Surrogate-model predictions.

Formula	Symmetry	Method	R(650 nm) [%]
LaRhSi<sub>3</sub>	Cmmm	ML-r2SCAN	45.6
HfNbSi<sub>2</sub>Sb<sub>2</sub>	P4mm	ML-r2SCAN	46.5